Machine-learning estimates, not calculations

| Formula | Symmetry | Case | Method | Remark | Result |
|---|---|---|---|---|---|
| 2H-molybdenum disulfide | P6_3/mmc, no. 194 | Ag–Zn complex (Ag_{Mo}–Zn_{Mo}) | ML-predicted HSE06 | - | binding energy (positive if they attract) (between neutral defects) 0.92 eV |
| zinc-blende GaAs | F-43m | Si on Ga's site next to W on Ga's site | ML-estimated HSE06 | shallow levels aren't counted | transition level above valence band (+3/+2) 0.11 eV |
| zirconia | P4_2/nmc, no. 137 | As hopping between interstitial positions, tetragonal, +5 charge state | ML-estimated HSE06 | - | migration barrier 2.65 eV |
| aluminum nitride | - | As–Zn complex (As_{N}–Zn_{Al}) | ML-estimated HSE06 | - | binding energy (positive if they attract) (Fermi level at the valence band's top) 2.72 eV |
| A-type lanthanum oxide | - | Mg–W complex (Mg_{La}–W_{La}) | ML-HSE06 | shallow levels aren't counted | transition level above valence band (-1/-2) 4.6 eV |
| zircon-type ZrSiO4 | - | Al–Y complex (Al_{Si}–Y_{Si}) | estimated HSE06 | - | binding energy (positive if they attract) (between neutral defects) 0.6 eV |
| AlAs | F-43m | Ga migration by the interstitial mechanism, zinc-blende, charge +1 | surrogate r2SCAN | - | migration barrier 1.2 eV |
| 4H-silicon carbide | P6_3mc, no. 186 | Pt–Na complex (Pt_{C}–Na_{i}) | surrogate HSE06 | shallow levels aren't counted | transition level below conduction band (+1/0) 1.34 eV |